Estimates from a network trained on simulations for real and hypothetical materials (not simulated directly):

| Crystal | Symmetry | Functional | Magnetic energy difference ΔE = E_other − E_FM (lowest-energy other order) [meV per magnetic atom] |
|---|---|---|---|
| Co3Ir8Ge | P-62m | ML-r2SCAN meta-GGA | -9 |
| V8Ga6Mo3O28 | Amm2 | ML-r2SCAN+U+rVV10 | -10 |
| Cd2Ni3TeO8 | P2/c | ML-r2SCAN+U | -10 |
| GdRh6ReO16 | I422 | ML-r2SCAN meta-GGA | 3 |